All values below are estimates from a machine-learned model of what the named method would give, not calculations or measurements. Some random noise has been added.

Note that the estimated HSE06 binding energy (positive if they attract) (between neutral defects) for a pair made of N replacing O and Sc replacing Si (N_{O}–Sc_{Si}) in quartz (SiO2) (P3221) is 0.61 eV.
Estimated film-substrate work of separation (including relaxation, with the impurity remaining on the surface where it is more stable) for the Rh(001)/MoN(10-11) (δ-MoN structure) interface with 1/2 ML of S (remark: not checked against measurements) (estimated r²SCAN): about 1.3 J/m².
Note that the estimated r²SCAN separation energy per unit area (after relaxation, impurity kept on the side that minimizes the energy) for W(110) in contact with TaN(110) (rock salt structure) across an interface containing Cr at 1/2 monolayer coverage (remark: not checked against measurements) is 5.2 J/m².
With exchange and correlation described by estimated HSE06, the interstitial trapping energy (energy before capture minus energy after, neutral charge states throughout) for interstitial Ta attached to the Ge4V complex in diamond cubic Si (Fd-3m) is 2.6 eV.
In the case of Be occupying one Si site where YRh meets Si(111) (remark: an idealized interface), the segregation energy (negative when the best interface site is more stable than a site inside the semiconductor) from estimated r²SCAN is -1.8 eV.
Estimated HSE06 predicts the association energy for neutral pair from neutral constituents (positive means attraction) for the complex formed by substitutional Na on the Sc site and substitutional vanadium on the Sc site in cubic Sc2O3 to be 6.0 eV.
For Al on a host lattice site at the Zr3Au/Ge(100) interface (remark: an idealized interface), the bulk-to-interface segregation energy expected from estimated r²SCAN is -0.9 eV.
Applied to VB(101) (CrB structure) covered first with H impurities at 1.3e15 cm⁻² and then with NiAl(110) (remark: this method has passed no lab check, and failed one on pairs that react), estimated r²SCAN+rVV10 gives the interfacial work of separation (both surfaces relaxed, impurity retained by the one that binds it more strongly) as 1.6 J/m².
The short answer is that the estimated HSE06 Eb for neutral pair from neutral constituents (positive = bound) for a Pd–vacancy defect pair (Pd_Al–V_O) in corundum (Al2O3) is 3.40 eV.
The short answer is that the estimated r²SCAN work of separation after relaxation for Sr(001) in contact with ZrC(001) (rock salt structure) across an interface containing 4.9 F atoms per square nanometre (remark: not checked against measurements) is 1.2 J/m².
For Sn(100) on TiSi(210) (FeB structure) with 0.38 ML of B trapped beneath the film (remark: not checked against measurements), the work of separation after relaxation at the estimated r²SCAN level of theory is 1.5 J/m².
With estimated r²SCAN, the relaxed adhesion energy (work per area to split the interface, minimized over which surface keeps the impurity) for LaB6(111) (calcium hexaboride structure) covered first with 12.3 atoms/nm² of C and then with Al(111) (remark: not checked against measurements) is 0.9 J/m².
The estimated HSE06 prediction for the cumulative binding energy of a monovacancy with one Al and three As substituted in its first shell in silicon-I (remark: all defects neutral) is 6.5 eV.
The estimated HSE06 number for the pair binding energy (neutral pair from neutral constituents, positive means attraction) of Na_{i}–La_{Ge} in zinc-blende SiGe (ordered alloy structure) is 2.0 eV.
The dopant segregation energy obtained with estimated r²SCAN for V3Ge on SiGe(110) with an extra Mn atom between lattice sites at the interface (remark: an idealized interface) is -2.5 eV.
